Estimates for ideal, clean interfaces

[ML-r2SCAN+rVV10] orthorhombic chrome carbide (001)/rhombohedral Ba3P2O8(01-15) junction (remark: this method failed a lab check: work of separation): work of separation = 1.2 J/m²